Estimated by a model fitted to DFT

Formula & Symmetry & System & Method & Remark & Transition level above valence band (+3/+2) [eV] \\
\hline
4H-SiC & P63mc & Si on C's site next to a vacancy of Si & ML-HSE06 & shallow levels aren't counted & 0.02 \\